# Output of a DFT surrogate (not simulated directly)

With ML-HSE06, we obtain for triclinic barium tantalum niobium oxide (Ba4Ta3NbO14) in P-1, #2 a predicted band gap of 4.12 eV.
With ML-HSE06, we obtain for monoclinic Rb2Mg4As2SeS15 in C2/c, #15 a predicted band gap of 2.84 eV.
Calculations on orthorhombic sodium gallium thorium oxide (NaGaThO4) in Pnma, #62 with ML-HSE06 yield a predicted band gap of 5.09 eV.
With ML-HSE06, we obtain for monoclinic Rb4Cd2Si2MoSe8S3 in C2/m, #12 a predicted band gap of 1.65 eV.
Calculations on trigonal BeInAlSiS6 in P31, #144 with ML-HSE06 yield a predicted band gap of 3.37 eV.
With ML-HSE06, we obtain for triclinic manganese aluminum tungsten oxide (MnAl7W12O48) in P1, #1 a predicted band gap of 3.20 eV.
With ML-HSE06, we obtain for orthorhombic Cs5KRb3Ca6ScSb8 in Ibam, #72 a predicted band gap of 1.89 eV.
With ML-HSEsol, we obtain for GeCdTe2 in R3m a predicted band gap of 1.08 eV.
With ML-HSE06, we obtain for ZnAl2Sn2 in P-3m1 a predicted band gap of 0.00 eV.
With ML-HSE06, we obtain for monoclinic C14Cl20BN in P21/m, #11 a predicted band gap of 4.23 eV.
Calculations on triclinic C12H20NiN2O12 in P-1, #2 with ML-HSE06 yield a predicted band gap of 4.14 eV.
With ML-HSE06, we obtain for FrBaNbS4 in P21/m a predicted band gap of 3.25 eV.